P4/nmm BiOCl(001) on Pm-3m BaSnO3(100) by ML-r2SCAN+rVV10 (remark: this method failed a lab check) -> work of separation 0.47 J/m²
P63/mmc Ru(0001) on Pmn21 AgCu2PS4(010) by ML-r2SCAN+rVV10 (remark: this method failed a lab check) -> work of separation 2.13 J/m²
cubic BaNbO3(100) on a rhombohedral TeO3(10-11) substrate by ML-r2SCAN+rVV10 (remark: this method failed a lab check) -> work of separation 4.16 J/m²
tetragonal Ag2BaGeS4(001) on a cubic SnF3(100) substrate by ML-r2SCAN+rVV10 (remark: this method failed a lab check) -> work of separation 0.43 J/m²
cubic PbTe(100) on an orthorhombic SrCaGe(100) substrate by ML-r2SCAN+rVV10 (remark: this method failed a lab check) -> work of separation 0.93 J/m²
rhombohedral Sb2Te3(0001) on a cubic ZrMo2(111) substrate by ML-r2SCAN+rVV10 (remark: this method failed a lab check) -> work of separation 2.74 J/m²
trigonal CaMg2As2(0001) on a W(100) (Im-3m) substrate, coincidence cell 4 by ML-r2SCAN+rVV10 (remark: this method failed a lab check) -> work of separation 2.47 J/m²
tetragonal ZrSiS(001) on a rhombohedral ZnCl2(0001) substrate by ML-r2SCAN+rVV10 (remark: this method failed a lab check) -> work of separation 0.22 J/m²
cubic CaO(100) on a hexagonal Ru(0001) substrate by ML-r2SCAN+rVV10 (remark: this method failed a lab check) -> work of separation 1.21 J/m²
cubic Ni3Si(100) on a hexagonal Ti2AlN(0001) substrate by ML-r2SCAN+rVV10 (remark: this method failed a lab check) -> work of separation 6.04 J/m²
cubic Nb3Pt(100) on a tetragonal CaWO4(001) substrate by ML-r2SCAN+rVV10 (remark: this method failed a lab check) -> work of separation 1.88 J/m²
hexagonal GaN(10-10) on a hexagonal Mg3BN3(10-10) substrate by ML-r2SCAN+rVV10 (remark: this method failed a lab check) -> work of separation 1.77 J/m²
hexagonal Ti2GaC(0001) on a WO2(101) (P42/mnm) substrate by ML-r2SCAN+rVV10 (remark: this method failed a lab check) -> work of separation 4.30 J/m²
cubic Pb(110) on a hexagonal MoTe2(0001) substrate by ML-r2SCAN+rVV10 (remark: this method failed a lab check) -> work of separation 0.40 J/m²
rhombohedral B6As(10-11) on a tetragonal YB4(110) substrate by ML-r2SCAN+rVV10 (remark: this method failed a lab check) -> work of separation 3.29 J/m²
Fm-3m K2Pt(110) on Fd-3m Si(110), fit 3 by ML-r2SCAN+rVV10 (remark: this method failed a lab check) -> work of separation 1.72 J/m²
P63/mmc Ti2GaC(0001) on Fd-3m PrMg2(111) by ML-r2SCAN+rVV10 (remark: this method failed a lab check) -> work of separation 2.82 J/m²
cubic HoRh(100) on a monoclinic HfZrO4(001) [ferroelectric hafnia (100)] substrate by ML-r2SCAN+rVV10 (remark: this method failed a lab check) -> work of separation 2.40 J/m²
cubic Co(111) on an AuAs3(100) (Im-3) substrate by ML-r2SCAN+rVV10 (remark: this method failed a lab check) -> work of separation 2.31 J/m²
tetragonal MnPt(001) on a tetragonal BaCu2O2(001) substrate by ML-r2SCAN+rVV10 (remark: this method failed a lab check) -> work of separation 2.14 J/m²
I4/mmm ZrAl3(001) on C2/c LuNbO4(010) by ML-r2SCAN+rVV10 (remark: this method failed a lab check) -> work of separation 1.30 J/m²
R-3m Bi(0001) on P-4m2 AlGaAs2(100) [zincblende (110)] by ML-r2SCAN+rVV10 (remark: this method failed a lab check) -> work of separation 0.40 J/m²
Pnna GeAsSe(001) on Fd-3m Ge(100) by ML-r2SCAN+rVV10 (remark: this method failed a lab check) -> work of separation 0.56 J/m²
cubic InAs(110) on a rhombohedral MgTiO3(0001) substrate by ML-r2SCAN+rVV10 (remark: this method failed a lab check) -> work of separation 0.44 J/m²
hexagonal Zn(0001) on a hexagonal NbGe2(0001) substrate by ML-r2SCAN+rVV10 (remark: this method failed a lab check) -> work of separation 2.09 J/m²
tetragonal In(110) on a cubic PbTe(110) substrate by ML-r2SCAN+rVV10 (remark: this method failed a lab check) -> work of separation 0.65 J/m²
rhombohedral InSe(0001) on an orthorhombic Si2N2O(100) substrate, coincidence cell 3 by ML-r2SCAN+rVV10 (remark: this method failed a lab check) -> work of separation 0.56 J/m²
trigonal Sc2C(0001) on a rhombohedral Al2O3(01-12) substrate by ML-r2SCAN+rVV10 (remark: this method failed a lab check) -> work of separation 1.93 J/m²
trigonal SiO2(10-10) on an orthorhombic Sb2S3(100) substrate by ML-r2SCAN+rVV10 (remark: this method failed a lab check) -> work of separation 1.18 J/m²
cubic AgCl(100) on an orthorhombic Cu3PSe4(010) substrate by ML-r2SCAN+rVV10 (remark: this method failed a lab check) -> work of separation 0.55 J/m²
orthorhombic NiSi(001) on a LaAs(100) (Fm-3m) substrate by ML-r2SCAN+rVV10 (remark: this method failed a lab check) -> work of separation 1.65 J/m²
P41212 Ti5Si4(100) on R-3m RbNdTe2(10-11) by ML-r2SCAN+rVV10 (remark: this method failed a lab check) -> work of separation 1.21 J/m²